Source of all values: a machine-learned model estimating the named method's output, not calculations or measurements. Some random noise has been added.

The relaxed adhesion energy (work per area to split the interface, minimized over which surface keeps the impurity) that ML-r²SCAN+rVV10 assigns to a layer of NiAl(110) on a substrate of WSi2(001) with sulfur impurities at 7.3e14 cm⁻² sandwiched between them (remark: this method has passed no lab check, and failed one on pairs that react) is 1.2 J m-2.
If ML-r2SCAN is used for the interface between Ag(111) and baddeleyite-type ZrO2(-111) containing oxygen at a dose of 6.0e14 cm^-2 (remark: not checked against measurements), the resulting relaxed work of adhesion is about 0.89 J m-2.
Within the ML-r²SCAN+rVV10 approximation, the work of separation (relaxed, with the impurity staying on whichever surface gives the lower energy) for the interface between Pb(001) and Si-terminated Mo3Si(110) containing 6.4 atoms of phosphorus per square nanometre (remark: this method has passed no lab check, and failed one on pairs that react) takes the value about 0.9 J m-2.
According to ML-r2SCAN, the work of adhesion (energy per area to part the interface into relaxed surfaces, leaving the impurity where the energy is lower) for the Bi(0001)/NiSi(111) stack with nitrogen at a dose of 2.6e14 cm^-2 between the layers (remark: not checked against measurements) equals about 0.60 J m-2.
The ML-r²SCAN+rVV10 impurity-modified work of separation for an interface holding a sheet density of 7.3e14 oxygen atoms per cm² between W(110) and Sc2O3(110) (remark: this method failed a lab check: a work of adhesion's change between two substrates) is 1.63 J m-2.
In the case of the Cr(110)/La2O3(0001) junction incorporating chlorine at 12.2 atoms per nm² (remark: not checked against measurements), the film-substrate work of separation (including relaxation, with the impurity remaining on the surface where it is more stable) from ML-r2SCAN is 0.6 J m-2.
Note that the ML-r2SCAN relaxed separation energy per unit area for an interface holding chlorine at 13.2 atoms per nm² between TiN(001) and TiSi-terminated Ti5Si3(0001) (remark: not checked against measurements) is 0.92 J m-2.
What does ML-r²SCAN+rVV10 give for the relaxed separation work of Ag(001) on tetragonal zirconia-type ZrO2(101) with boron at a dose of 4.4e14 cm^-2 trapped beneath the film (remark: this method failed a lab check: a work of adhesion's change between two substrates)? 0.97 J m-2.
The relaxed work of separation (cost per unit area of detaching the film, with the impurity on the more favourable face) for an interface holding 7.8 atoms/nm² of chlorine between Cu(001) and TaN-terminated Ta2N(-12-11) (remark: this method has passed no lab check, and failed one on pairs that react), according to ML-r²SCAN+rVV10, is 0.6 J m-2.
When the Ru(0001)/C-terminated W2C(110) interface after the addition of a sheet density of 2.5e14 chlorine atoms per cm² (remark: this method has passed no lab check, and failed one on pairs that react) is treated with ML-r²SCAN+rVV10, the work of separation (relaxed separated slabs minus the joined interface, per unit area, with the impurity on its preferred side) is about 1.91 J m-2.
Going by ML-r2SCAN, the film-substrate work of separation (including relaxation, with the impurity remaining on the surface where it is more stable) for Rh(111) on IrO2(101) with sulfur at a dose of 6.1e14 cm^-2 between them (remark: not checked against measurements) should be 0.7 J m-2.
For a layer of In(101) on a substrate of Al-terminated AlB2(0001) with fluorine at an areal density of 12.9 nm^-2 sandwiched between them (remark: not checked against measurements), we find the ML-r2SCAN work of separation (relaxed separated slabs minus the joined interface, per unit area, with the impurity on its preferred side) to be about 0.8 J m-2.
The ML-r²SCAN+rVV10 interfacial work of separation (both surfaces relaxed, impurity retained by the one that binds it more strongly) for Mg(0001) on LaB6(111) with oxygen at a dose of 4.2e14 cm^-2 trapped beneath the film (remark: this method has passed no lab check, and failed one on pairs that react) is about 0.8 J m-2.
Estimated impurity-modified work of separation for Ag(111) in contact with Ni2B(112) across an interface containing boron at a dose of 4.2e14 cm^-2 (remark: not checked against measurements) (ML-r2SCAN): 2.0 J m-2.
In the case of Cu(001) bonded to HfSiO4(101) with 12.9 sulfur atoms per square nanometre in between (remark: this method failed a lab check: a work of adhesion's change between two substrates), the impurity-modified work of separation from ML-r²SCAN+rVV10 is 0.53 J m-2.
Next is Pb(001) on TiO2-terminated SrTiO3(001) with zirconium at a coverage of 1.11 ML trapped beneath the film (remark: this method failed a lab check: a work of adhesion's change between two substrates), where ML-r²SCAN+rVV10 puts the film-substrate work of separation (including relaxation, with the impurity remaining on the surface where it is more stable) at 2.62 J m-2.
